Machine-learning estimates, not calculations

crystal; symmetry; case; theory; result
monoclinic zirconium oxide; #14; Nb_Zr–Li_i complex; ML-estimated HSE06; binding energy ((Nb_Zr–Li_i)^{+} from Nb_Zr^{0} + Li_i^{+}, positive = bound) 0.17 eV
4H-SiC; P63mc; C on Si's site next to In on C's site; ML-predicted HSE06; binding energy ((C_Si–In_C)^{-} from C_Si^{0} + In_C^{-}, positive = bound) 1.74 eV
diamond cubic Si; Fd-3m; interstitial Cr next to interstitial N; ML-estimated HSE06; binding energy ((Cr_i–N_i)^{0} from Cr_i^{+} + N_i^{-}, positive = bound) 1.89 eV
α-quartz germanium oxide; #152; N_i–Na_i complex; ML-predicted HSE06; binding energy (neutral defects, positive = bound) 3.57 eV
HfZrO4 (HZO); #7; Li_Hf–Cu_i complex, alloy with ordered site occupancy; ML-predicted HSE06; binding energy ((Li_Hf–Cu_i)^{4-} from Li_Hf^{3-} + Cu_i^{-}, positive = bound) 0.3 eV
C-type yttrium(III) oxide; -; Ga_O–N_i complex; estimated HSE06; binding energy ((Ga_O–N_i)^{3-} from Ga_O^{-} + N_i^{2-}, positive = bound) 0.22 eV
ZB gallium(III) arsenide; -; B_Ga–Zr_Ga complex; surrogate HSE06; binding energy (neutral defects, positive = bound) 0.03 eV
zinc-blende boron nitride; -; Ga_B–Lu_B complex; ML-HSE06; binding energy (Fermi energy at the valence band edge, positive = bound) 0.26 eV
wurtzite gallium(III) nitride; #186; Mn_Ga–Ta_Ga complex; ML-estimated HSE06; binding energy ((Mn_Ga–Ta_Ga)^{2+} from Mn_Ga^{0} + Ta_Ga^{2+}, positive = bound) 0.32 eV
alpha-Al2O3; R-3c; Be on Al's site next to La on Al's site; ML-predicted HSE06; binding energy (neutral defects, positive = bound) 0.95 eV
zinc-blende indium(III) phosphide; -; Ti_In–Cl_i complex; ML-HSE06; binding energy (Fermi energy at the conduction band edge, positive = bound) 0.42 eV
zinc-blende AlAs; F-43m; P on Al's site next to Te on As's site; ML-predicted HSE06; binding energy ((P_Al–Te_As)^{3+} from P_Al^{2+} + Te_As^{+}, positive = bound) -1.06 eV
wurtzite aluminum nitride; #186; Ga_Al–Fe_i complex; estimated HSE06; binding energy (neutral defects, positive = bound) 0.11 eV
diamond-cubic germanium; #227; C_Ge–F_Ge complex; ML-estimated HSE06; binding energy ((C_Ge–F_Ge)^{-} from C_Ge^{0} + F_Ge^{-}, positive = bound) 0.9 eV
monoclinic hafnium dioxide; #14; Nb_Hf–Co_i complex; estimated HSE06; binding energy ((Nb_Hf–Co_i)^{3-} from Nb_Hf^{-} + Co_i^{-} + e⁻, positive = bound) 0.26 eV
β-gallia; #12; B_Ga–P_Ga complex; ML-estimated HSE06; binding energy ((B_Ga–P_Ga)^{3+} from B_Ga^{+} + P_Ga^{2+}, positive = bound) -0.14 eV
zinc-blende CdTe; F-43m; Al on Cd's site next to As on Te's site; estimated HSE06; binding energy (neutral defects, positive = bound) 1.95 eV
zinc-blende ZnTe; -; B on Zn's site next to interstitial F; estimated HSE06; binding energy ((B_Zn–F_i)^{0} from B_Zn^{+} + F_i^{-}, positive = bound) 0.61 eV
hafnon (hafnium orthosilicate); -; Cu_Si–Si_Hf complex; estimated HSE06; binding energy ((Cu_Si–Si_Hf)^{2+} from Cu_Si^{+} + Si_Hf^{+}, positive = bound) 1.04 eV
InGaZnO4; P2/m; N on O's site next to W on Zn's site, an ordered alloy; ML-HSE06; binding energy ((N_O–W_Zn)^{8+} from N_O^{4+} + W_Zn^{4+}, positive = bound) -3.21 eV
rutile titania; #136; Al_Ti–Sr_Ti complex; ML-estimated HSE06; binding energy ((Al_Ti–Sr_Ti)^{-} from Al_Ti^{-} + Sr_Ti^{0}, positive = bound) 0.65 eV
alpha-stannous oxide; #129; As_Sn–Cl_O complex; ML-predicted HSE06; binding energy ((As_Sn–Cl_O)^{0} from As_Sn^{-} + Cl_O^{+}, positive = bound) 0.61 eV
2H-tungsten diselenide; #194; Ga_W–Re_W complex; estimated HSE06; binding energy ((Ga_W–Re_W)^{2-} from Ga_W^{3-} + Re_W^{+}, positive = bound) 1.18 eV
beta-silicon nitride; -; Te_N–Y_Si complex; ML-estimated HSE06; binding energy ((Te_N–Y_Si)^{2-} from Te_N^{-} + Y_Si^{-}, positive = bound) 0.19 eV